crystal, symmetry, case, method, remark, result
SnPt7Ca2As3 (0 0 1) surface, No. 119, -, ML-r²SCAN, -, surface energy 0.9 J/m²
glassy aluminum bismuth oxide (Al0.69Bi0.31O1.5), -, -, ML-r²SCAN with HSE06's shift, a learned potential made the glass; this method failed a lab check, estimated Tauc gap 3.9 eV
bilayer PbV2Te4, -, -, ML-r²SCAN+rVV10, this method failed a lab check, work of separation 0.37 J/m²
Ti9Ge7, No. 121, "neutral vacant titanium site (Vac(Ti)), Ti-rich", ML-r²SCAN, -, defect formation energy 1.7 eV
TiO2, No. 14, "chlorine at the oxygen position (Cl(O)), in the growth that favours it most", ML-r²SCAN with HSE06 band edges, further charges may be stable, formation energy with Fermi level in mid gap 1.4 eV
"glassy Se-Sb-In (29 at.% Sb and 9 at.% In, balance Se)", -, -, ML-r²SCAN+rVV10, a learned potential made the glass, formation energy -0.2 eV/atom
SnTi2O6, No. 136, -, ML-r²SCANh, -, electronic permittivity 5.4
CdAc3NaO6 (11-20) surface, No. 160, from the bulk band edges, ML-r²SCAN, -, ionization potential 4.1 eV
MnCoSb2O6, No. 15, -, ML-r²SCAN+U, without LO-TO splitting, top optical phonon 703 cm⁻¹
cubic calcium selenide (100)/monoclinic magnesium metavanadate (001) junction, -, -, ML-r²SCAN+rVV10 with HSE06 band edges, -, valence offset (film less substrate) 2.7 eV
RuTi3O8, No. 14, -, ML-r²SCAN+U, -, shear modulus 107 GPa
"glassy scandium silicon lanthanum oxide (Si/(Sc+Si+La) = 0.22, La/(Sc+Si+La) = 0.18)", -, -, ML-r²SCAN+rVV10, a learned potential made the glass, formation energy -3.6 eV/atom
ZrKRb2SeF5, No. 146, -, ML-HSE06, -, estimated band gap 5.0 eV
"glassy SiCN (atomic ratio Si:C:N = 49:25:26, ρ = 2.745 g/cm³)", -, -, ML-r²SCAN+rVV10, a learned potential made the glass, Young's modulus 249 GPa
"glassy Ti-As-Ge-Sb (33 at.% As, 24 at.% Ge and 6 at.% Sb, balance Ti)", -, -, ML-r²SCAN+rVV10, a learned potential made the glass, Young's modulus 80 GPa
β-Ga2O3(010) contacted by Ru2Si, -, -, ML-r²SCAN, -, interface energy 1.8 J/m²